Estimated by a model fitted to DFT

garnet YAG [Ia-3d], diffusion of interstitial arsenic, -1 charge state by ML-r²SCAN → migration barrier 0.68 eV
ordered zinc-blende Si0.5Ge0.5 [F-43m], diffusion of interstitial sulfur, +2 charge state by ML-estimated r²SCAN → migration barrier 1.38 eV
diamond-cubic silicon [Fd-3m], diffusion of interstitial tungsten, neutral by ML-HSE06 → migration barrier 2.03 eV
rock-salt magnesium oxide [Fm-3m], diffusion of interstitial copper, +2 charge state by ML-r²SCAN → migration barrier 0.86 eV
zircon-type hafnium silicate [I4_1/amd], diffusion of interstitial tantalum, +4 charge state by ML-r²SCAN → migration barrier 0.94 eV
rhombohedral yttrium oxyfluoride [R-3m], diffusion of interstitial tantalum, +1 charge state by ML-r²SCAN → migration barrier 1.7 eV
AlN [P63mc], Hf migration by the interstitial mechanism, wurtzite, charge +4 by surrogate r²SCAN → migration barrier 1.85 eV
zinc-blende cadmium telluride [F-43m], selenium–vacancy pair moving on the tellurium sublattice, +2 charge state by surrogate HSE06 → migration barrier 1.23 eV